Estimates from a network trained on simulations

At the ML-HSE level, a lanthanum-for-calcium substitution (La_{Ca}) in Fe4CaO7 (C2/c) (remark: further charges may be stable) shows a (+1/0) level relative to the valence band maximum of 3.57 eV.
At the ML-r2SCAN with HSE06 band edges level, a vanadium-for-indium substitution in ordered In0.5Al0.5N (I-42d) (remark: further charges may be stable) shows a (+1/0) level relative to the valence band maximum of 2.01 eV.
At the ML-r2SCAN with HSE06 band edges level, a niobium-for-lutetium substitution (Nb_{Lu}) in LuK3Ge2O7 (P6_3/mmc) (remark: further charges may be stable) shows a (+1/0) level relative to the valence band maximum of 3.78 eV.
At the ML-r2SCAN+rVV10 with HSE06 band edges level, a silicon-site vacancy (V_{Si}) in La3NaSiSe3 (I4_132) (remark: further charges may be stable) shows a (+1/0) level relative to the valence band maximum of 0.71 eV.
According to ML-DD-RSH-CAM, a hydrogen-site vacancy (V_{H}) in AgC3O2H6S (P-1) (remark: further charges may be stable) has a (+1/0) level relative to the valence band maximum of 2.35 eV.
According to ML-r2SCAN with HSE06 band edges, interstitial O in NaPb2NpO6 (P21/c) (remark: further charges may be stable) has a (+1/0) level relative to the valence band maximum of 0.62 eV.
According to ML-r2SCAN+rVV10 with HSE06 band edges, a barium-for-selenium substitution (Ba_{Se}) in BiSe2 (C2/m) (remark: further charges may be stable) has a (+1/0) level relative to the valence band maximum of 0.76 eV.
At the ML-r2SCAN with HSE06 band edges level, F vacancy in GaF3 (P4/nmm) (remark: further charges may be stable) shows a (+1/0) level relative to the valence band maximum of 5.90 eV.
At the ML-DD-RSH-CAM level, As vacancy in NiB32As32 (P-43m) (remark: further charges may be stable) shows a (+1/0) level relative to the valence band maximum of 0.48 eV.
At the ML-HSE level, antisite aluminum on the lithium sublattice (Al_{Li}) in ordered LiAlSe1.5S0.5 (C2) (remark: further charges may be stable) shows a (+1/0) level relative to the valence band maximum of 2.80 eV.
At the ML-HSE level, a nitrogen-for-sulfur substitution (N_{S}) in Sc2BaS4 (Cmcm) (remark: further charges may be stable) shows a (+1/0) level relative to the valence band maximum of 0.28 eV.
According to ML-r2SCAN+rVV10 with HSE06 band edges, a niobium-for-zirconium substitution (Nb_{Zr}) in ZrHf2O6 (C2/m) (remark: further charges may be stable) has a (+1/0) level relative to the valence band maximum of 3.85 eV.
At the ML-r2SCAN with HSE06 band edges level, a manganese-for-terbium substitution (Mn_{Tb}) in TbHP4O12 (P2_1/c) (remark: further charges may be stable; 4f levels left out) shows a (+1/0) level relative to the valence band maximum of 1.32 eV.
According to ML-r2SCAN with HSE06 band edges, a nitrogen-for-oxygen substitution (N_{O}) in Ti2BeBa2O7 (C2/c) (remark: further charges may be stable) has a (+1/0) level relative to the valence band maximum of 1.41 eV.
At the ML-r2SCAN with HSE06 band edges level, F vacancy in TlBeInF4 (P21/m) (remark: further charges may be stable) shows a (+1/0) level relative to the valence band maximum of 1.72 eV.
According to ML-r2SCAN with HSE06 band edges, Se vacancy in SrMoSe4 (I41/a) (remark: further charges may be stable) has a (+1/0) level relative to the valence band maximum of 0.86 eV.
At the ML-r2SCAN with HSE06 band edges level, a sulfur-for-arsenic substitution (S_{As}) in HgFr4As2 (R-3m) (remark: further charges may be stable) shows a (+1/0) level relative to the valence band maximum of 0.91 eV.
According to ML-r2SCAN+rVV10 with HSE06 band edges, Y on Cd's site in Cu2CdGeO2Se2 (C2) (remark: further charges may be stable) has a (+1/0) level relative to the valence band maximum of 0.88 eV.
At the ML-HSE level, a tin-for-indium substitution (Sn_{In}) in WIn6O12 (R-3) (remark: further charges may be stable) shows a (+1/0) level relative to the valence band maximum of 3.62 eV.
According to ML-r2SCAN with HSE06 band edges, a phosphorus-for-aluminum substitution (P_{Al}) in ordered In0.25Al0.75N (Cm) (remark: further charges may be stable) has a (+1/0) level relative to the valence band maximum of 2.70 eV.
According to ML-DD-RSH-CAM, a nickel-for-germanium substitution (Ni_{Ge}) in orthopyroxene MgGeO3 (remark: further charges may be stable) has a (+1/0) level relative to the valence band maximum of 1.46 eV.
According to ML-r2SCAN with HSE06 band edges, interstitial oxygen (O_{i}) in TiZr16Mg6O40 (Pmm2) (remark: further charges may be stable) has a (+1/0) level relative to the valence band maximum of 1.02 eV.
According to ML-r2SCAN with HSE06 band edges, a fluorine-for-oxygen substitution (F_{O}) in Cs2UO9P2 (Pmmn) (remark: further charges may be stable) has a (+1/0) level relative to the valence band maximum of 2.74 eV.
At the ML-r2SCAN with HSE06 band edges level, an iodine-for-oxygen substitution (I_{O}) in NbTl3O4 (Imm2) (remark: further charges may be stable) shows a (+1/0) level relative to the valence band maximum of 2.49 eV.